## Ag<sub>2</sub>Hg<sub>5</sub>In [Pbam, orthorhombic]
ML-r2SCAN meta-GGA results
ρ<sub>0λ</sub> product: 13 ×10⁻¹⁶ Ω m²

## CuHf<sub>2</sub>Pt<sub>2</sub> [Immm, orthorhombic]
ML-r2SCAN meta-GGA results
imaginary dielectric function ε<sub>2</sub>(633 nm): 16

## Sr2MgIn4Al3 [P-4m2]
ML-r2SCAN meta-GGA results
universal elastic anisotropy (A<sub>U</sub>): 0.18

## ZnV [Fd-3m]
ML-r2SCAN+D4 results
maximum local moment m<sub>max</sub>: 1.7 μB